Output of a DFT surrogate for real and hypothetical materials:

HfSmO3Cl in C2/m; ML-r2SCANh; static dielectric constant 13.8
Te0.61Ga0.2Sb0.13Ge0.06 glass; an ML model of a learned potential; density 5.46 g/cm³
Zr2TiNi2AgAs4Rh in P4mm; ML-DFT (r2SCAN); plasma frequency 2.31 eV
Re2Nb4Hf5Si3C7 in Amm2; ML-DFT (r2SCAN); shear modulus 149 GPa
Ti2Tl2Bi10Se19 in P21/m; ML-hybrid DFT (HSE06); estimated band gap 1.01 eV
calcium hafnate/PbGe0.75Ti0.25O3 heterojunction, strained to SrTiO3 (001); an ML model of a dielectric-dependent hybrid + SOC (remark: this method failed a lab check); hole barrier from the first layer into the second -1.26 eV
Ti2Eu2O7 in Fd-3m; ML-DFT (r2SCAN); hole mass 3.9 m_e
amorphous Si51Gd49 oxide; ML-DFT (r2SCAN) (remark: a learned potential made the glass); estimated gap with tail states 4.47 eV
AlTi2Ge3 in Amm2; ML-DFT (r2SCAN) (remark: without LO-TO splitting); highest zone-center phonon frequency 336 cm⁻¹
Ta0.62B0.24Ba0.14Ox glass; ML-r2SCAN+rVV10 (remark: a learned potential made the glass); density 6.39 g/cm³
InPt2Ti2 in P4/mbm; ML-DFT (r2SCAN); plasma frequency 3.68 eV
germanium ditelluride (GeTe2) in P21/m; ML-r2SCAN+rVV10; plasma frequency 1.81 eV